Surrogate-model predictions

Q: What does ML-estimated r2SCAN+rVV10 give for hexagonal Cd (10-10) on an orthorhombic IrSi (011) substrate?
A: The interface separation energy is 2.04 J/m2.

Q: What does ML-estimated r2SCAN+rVV10 give for hexagonal Pm (0001) on a hexagonal Ti3Al (0001) substrate?
A: The interface separation energy is 2.81 J/m2.

Task: estimate the ML-estimated r2SCAN+rVV10 result for cubic ZrC (100) on a hexagonal ZrTe (10-10) substrate.
Answer: interface separation energy 0.56 J/m2

Task: estimate the ML-estimated r2SCAN+rVV10 result for R-3m Bi(01-15) on Pnma NiGe(101).
Answer: interface separation energy 1.41 J/m2

Q: What does ML-estimated r2SCAN+rVV10 give for Pm-3m MgPd(111) on Pm-3m TiRu(100)?
A: The interface separation energy is 3.59 J/m2.

Q: What does ML-estimated r2SCAN+rVV10 give for P63/mmc Nb4AlC3(0001) on Pnma YScO3(110) (remark: this method failed a lab check: work of separation)?
A: The interface separation energy is 1.85 J/m2.

Q: What does ML-estimated r2SCAN+rVV10 give for tetragonal V3B2 (110) on a cubic Pt (100) substrate?
A: The interface separation energy is 6.4 J/m2.

Q: What does ML-estimated r2SCAN+rVV10 give for Cmcm YGe(111) on Fm-3m Co2MnSn(100)?
A: The interface separation energy is 3.16 J/m2.

Task: estimate the ML-estimated r2SCAN+rVV10 result for P63/mmc Ti2AlN(10-10) on I4/mmm HfH2(112).
Answer: interface separation energy 1.7 J/m2

Task: estimate the ML-estimated r2SCAN+rVV10 result for orthorhombic Ni2Si (001) on a hexagonal MoC (10-10) substrate.
Answer: interface separation energy 4.21 J/m2

Q: What does ML-estimated r2SCAN+rVV10 give for I-42d CuGaS2(110) on P21/m HfSe3(001)?
A: The interface separation energy is 0.37 J/m2.

Task: estimate the ML-estimated r2SCAN+rVV10 result for cubic Ir (100) on a rhombohedral KLaTe2 (01-12) substrate (remark: this method failed a lab check: work of separation).
Answer: interface separation energy 2.24 J/m2

Q: What does ML-estimated r2SCAN+rVV10 give for cubic YNi2 (111) on an orthorhombic Hf3AlN (010) substrate?
A: The interface separation energy is 3.71 J/m2.

Task: estimate the ML-estimated r2SCAN+rVV10 result for La (001) deposited on baddeleyite-type HfO2 (111) (remark: this method failed a lab check: a work of adhesion's change between two substrates).
Answer: work of interfacial separation per unit area 1.4 J/m2

Q: What does ML-estimated r2SCAN+rVV10 give for cubic V3Si (100) on a cubic Na (100) substrate?
A: The interface separation energy is 1.31 J/m2.

Task: estimate the ML-estimated r2SCAN+rVV10 result for cubic TaIr3 (100) on a cubic Ir3Ge7 (100) substrate.
Answer: interface separation energy 4.28 J/m2

Task: estimate the ML-estimated r2SCAN+rVV10 result for orthorhombic PtGe2 (010) on a cubic TaC (100) substrate.
Answer: interface separation energy 1.43 J/m2

Q: What does ML-estimated r2SCAN+rVV10 give for tetragonal CuAlS2 (101) on an orthorhombic LaRhO3 (001) substrate?
A: The interface separation energy is 2.04 J/m2.

Task: estimate the ML-estimated r2SCAN+rVV10 result for monoclinic YTaO4 (001) on a monoclinic As2Te3 (001) substrate.
Answer: interface separation energy 0.41 J/m2

Q: What does ML-estimated r2SCAN+rVV10 give for Fd-3m Si(110) on Fm-3m NaI(110)?
A: The interface separation energy is 0.45 J/m2.

Task: estimate the ML-estimated r2SCAN+rVV10 result for cubic MgAl2O4 (110) on a rhombohedral RbDyO2 (10-11) substrate.
Answer: interface separation energy 1.41 J/m2

Q: What does ML-estimated r2SCAN+rVV10 give for CuPd (110) deposited on WSi-terminated W5Si3 (110) (remark: this method has passed no lab check, and failed one on pairs that react)?
A: The work of interfacial separation per unit area is 4.31 J/m2.

Q: What does ML-estimated r2SCAN+rVV10 give for orthorhombic V2C (010) on a rhombohedral TlBiTe2 (0001) substrate (remark: this method failed a lab check: work of separation)?
A: The interface separation energy is 1.6 J/m2.

Task: estimate the ML-estimated r2SCAN+rVV10 result for tetragonal ZrSiS (001) on a cubic LaH2 (111) substrate.
Answer: interface separation energy 1.42 J/m2